Surrogate-model predictions

With estimated r2SCAN meta-GGA, we obtain for the sulfur–vacancy pair moving on the silicon sublattice in 4H-SiC (neutral charge state) a migration barrier of 5.13 eV.